Surrogate-model predictions

Calculations on the nearest-neighbour pair of the K-on-Si substitution and a vacancy on the N sublattice in β-Si3N4 with ML-estimated HSE06 (remark: shallow levels aren't counted) yield a thermodynamic +2/0 level above the valence band of 1.17 eV.